Surrogate-model predictions

crystal	system	theory	remark	(0/-1) thermodynamic transition level below the conduction band edge [eV]
Si	complex formed by substitutional silver and substitutional tellurium	ML-predicted HSE06 hybrid DFT	shallow levels aren't counted	0.23